Sn₂In (space group P6₃/mmc, hexagonal), neutral Sn monovacancy, Sn-rich; ML-DFT-r2SCAN; formation enthalpy: 0.35 eV
Ni12AlSn3 (space group P4/mmm), neutral Sn vacancy, Sn-rich; ML-DFT-r2SCAN; formation enthalpy: 2.98 eV
Sc₂Ni₃Al (space group P6₃/mmc, hexagonal), neutral Ni monovacancy, Ni-rich; ML-DFT-r2SCAN; formation enthalpy: 2.04 eV
La₆HfO₁₂ (space group R3̄, rhombohedral), neutral O monovacancy, O-rich; ML-DFT-r2SCAN; formation enthalpy: -0.38 eV
Li5Tb4Si4O16F (space group P-4), neutral Si vacancy, Si-rich; ML-DFT-r2SCAN; formation enthalpy: 13.07 eV
V₄IrN₂ (space group Cmcm, orthorhombic), neutral N monovacancy, N-rich; ML-DFT-r2SCAN; formation enthalpy: 2.90 eV
MgMoN (space group P4/nmm, tetragonal), neutral N monovacancy, N-rich; ML-DFT-r2SCAN; formation enthalpy: 2.77 eV
YHf₂Ge₃ (space group P3̄m1, trigonal), neutral Ge monovacancy, Ge-rich; ML-DFT-r2SCAN; formation enthalpy: 1.58 eV
C₈H₈O₄W (space group Aea2, orthorhombic), neutral O monovacancy, O-rich; ML-DFT-r2SCAN; formation enthalpy: 4.14 eV
Fe3C4 (space group Immm), neutral Fe vacancy, Fe-rich; ML-DFT-r2SCAN; formation enthalpy: 1.45 eV
AuSbZnSiTe₄ (space group I4̄, tetragonal), neutral Au monovacancy, Au-rich; ML-r2SCAN+rVV10; formation enthalpy: 0.06 eV
Sc₃Mo₂Ge₄ (space group P2₁/c, monoclinic), neutral Sc monovacancy, Sc-rich; ML-DFT-r2SCAN; formation enthalpy: 3.11 eV
SrMgSi (space group Pnma), neutral Si vacancy, Si-rich; ML-DFT-r2SCAN; formation enthalpy: 2.46 eV
Sr8Mg4Bi6Te3 (space group P213), neutral Te vacancy, Te-rich; ML-DFT-r2SCAN; formation enthalpy: 4.30 eV
RhZr₇Al₆ (space group P3m1, trigonal), neutral Zr monovacancy, Zr-rich; ML-DFT-r2SCAN; formation enthalpy: 1.83 eV
Ba₂HoAl₈Cu₆Sn₂ (space group P6₃/mmc, hexagonal), neutral Sn monovacancy, Sn-rich; ML-DFT-r2SCAN; formation enthalpy: 1.42 eV
MgP2 (space group P43212), neutral Mg vacancy, Mg-rich; ML-DFT-r2SCAN; formation enthalpy: 4.15 eV
TiWFe₄Ga₂ (space group P4/mmm, tetragonal), neutral Fe monovacancy, Fe-rich; ML-DFT-r2SCAN; formation enthalpy: 0.83 eV
praseodymium chromite (space group R3̄c, rhombohedral), neutral O monovacancy, O-rich; ML-r2SCAN+rVV10; formation enthalpy: 5.75 eV
Cr₂BeAl (space group I4/mmm, tetragonal), neutral Be monovacancy, Be-rich; ML-DFT-r2SCAN; formation enthalpy: 1.54 eV
MnRuO4 (space group Cmmm), neutral O vacancy, O-rich; ML-DFT-r2SCAN; formation enthalpy: 3.32 eV
Pt₂RhTe₆ (space group C2/m, monoclinic), neutral Te monovacancy, Te-rich; ML-r2SCAN+rVV10; formation enthalpy: 1.85 eV
Dy₂Pd₄Hf₃ (space group Cmce, orthorhombic), neutral Hf monovacancy, Hf-rich; ML-DFT-r2SCAN; formation enthalpy: 2.14 eV
K₆In₅TeAsSe₈ (space group P1̄, triclinic), neutral Se monovacancy, Se-rich; ML-r2SCAN+rVV10; formation enthalpy: 2.20 eV